Formula  Space group  Theory  Compression modulus [GPa]
ScNbAlRu  P4mm  ML-r²SCAN  140
Y2NiRu3  R-3m  ML-r2SCAN+rVV10  173
LiNb₆Te₈  P3̄  ML-r2SCAN+rVV10  77
Ca₆MgZn₁₄Au₉N  C2/m  ML-r²SCAN  78
Ca₃ZrCo₈  R3m  ML-r²SCAN  98
SrMnCuAs₂  I4̄m2  ML-r²SCAN  57
Mn₂RhB₂  Immm  ML-r²SCAN  183
TaSiB  Cmcm  ML-r²SCAN  235